Estimates, from a fitted model

ML-estimated atomic volume Ω [Å³]
Cs2AgInF6 | 18.58
LiAlGe4O10 | 12.39
Na3Ni2SbO6 | 10.84
K2NaCoC6S6 | 21.2
Ge2H12Mn3S7Sn4 | 17.07
CaP2S6 | 22.9
TlPd2F5 | 15.70
YMn4In8 | 20.3
Rb3Ta2Br9 | 32.2
Li8SbSi2 | 16.52
Cs2NiO2 | 26.6
AlBr3Cl6 | 30.7
Sr2Ca3SmO6 | 15.28
Cs5CrP2O8H2 | 19.46
Hf4B3Ir7 | 13.99
Ba0.93Mg0.07RuO3 | 13.49